Machine-learning estimates, not calculations

Calculations on B on Hf's site next to F on O's site in polar orthorhombic HfO2 with ML-estimated HSE06 (remark: shallow levels aren't counted) yield a transition level above valence band (-2/-3) of 5.62 eV.